Machine-learning estimates, not calculations

formula, functional, work of separation [J/m^2]
Er(10-11)/TaN(10-10) [P-6m2] stack, surrogate r2SCAN+rVV10, 3.5
Ibam SiSe2(010) on F-43m InAs(100), surrogate r2SCAN+rVV10, 0.38